## ScHfTaO6 [P321]
ML-r²SCAN results
shear modulus G: 94 GPa

## WGaAu [Cmcm]
ML-r²SCAN results
plasma frequency: 3.72 eV

## Fe2WN3 [P-62m]
ML-r²SCAN results
shear modulus G: 89 GPa

## AlAs0.875Sb0.125/InAs0.25P0.75 on InP(001)
ML-HSE06 + spin-orbit coupling results
remark: this method failed a lab check
valence band offset Ev(AlAs0.875Sb0.125) − Ev(InAs0.25P0.75): 0.05 eV